film of TaAs₂ (20-1) on Ba₂SnO₄ (001) | ML-r2SCAN+rVV10 with HSE06 band edges (remark: this method failed a lab check) | Schottky barrier to the conduction band: 2.02 eV
film of hexagonal C (0001) on ZrS₃ (001) | ML-r2SCAN+rVV10 with HSE06 band edges (remark: this method failed a lab check) | Schottky barrier to the conduction band: 0.23 eV